compound, method, shortest nearest-neighbor distance across the interface [Å]
P63/mmc SrAgP(10-10) on I-42m Cu2WS4(001), ML-r2SCAN+rVV10, 2.64
Cu3Au(100)/titanium diselenide (0001) stack, ML-r2SCAN+rVV10, 2.42
hafnium(10-11)/Na3OCl(100) stack, ML-r2SCAN+rVV10, 2.01
Fm-3m Pt(111) on P-62m CaAgAs(10-10), ML-r2SCAN+rVV10, 2.47
P63/mmc NiAs(10-10) on F-43m SiC(111)B, ML-r2SCAN+rVV10, 1.92
P6422 TaSi2(0001) on Fd-3m PrPt2(111), ML-r2SCAN+rVV10, 2.44
palladium monogermanide (101)/lanthanum vanadate (001) stack, ML-r2SCAN+rVV10, 1.94
Ti3AlC(110)/hexagonal molybdenum disulfide (0001) stack, ML-r2SCAN+rVV10, 2.38
Fm-3m Ca(111) on Fm-3m TaN(100), ML-r2SCAN+rVV10, 2.38
hafnium oxide (010) (Pbca)/dihafnium silicide (101) stack, ML-r2SCAN+rVV10, 1.98
"Pbca HfO2(010) on Pna21 CdP2(010), fit 3", ML-r2SCAN+rVV10, 2.19
nickel monosilicide (111)/barium antimonate (10-12) stack, ML-r2SCAN+rVV10, 1.65
"lithium(111)/aluminum nitride (0001)A stack, lattice match 2", ML-r2SCAN+rVV10, 1.89
ditungsten carbide (111)/copper germanium telluride (010) stack, ML-r2SCAN+rVV10, 2.19
Nb5N6(10-10)/silicon(111) stack, ML-r2SCAN+rVV10, 1.94
Y3GaO6(110)/ScPd3(111) stack, ML-r2SCAN+rVV10, 2.04
rubidium fluoride (100)/AgYTe2(001) stack, ML-r2SCAN+rVV10, 2.19
holmium(0001)/triclinic HZO(001) [baddeleyite (001)] stack, ML-r2SCAN+rVV10, 2.20
rubidium manganese fluoride (100)/RbTmO2(0001) stack, ML-r2SCAN+rVV10, 3.07
indium phosphide (100)/silver metasilicate (001) stack, ML-r2SCAN+rVV10, 2.06
P-3m1 La2O2Se(01-11) on I-42m Cu2HgSiTe4(001), ML-r2SCAN+rVV10, 2.04
titanium nitride (100)/strontium orthovanadate (0001) stack, ML-r2SCAN+rVV10, 2.08
platinum(111)/Nb3O(0001) (R-3c) stack, ML-r2SCAN+rVV10, 2.62
Fm-3m KF(100) on P-4m2 Si3Ge(112) [diamond structure (110)], ML-r2SCAN+rVV10, 1.71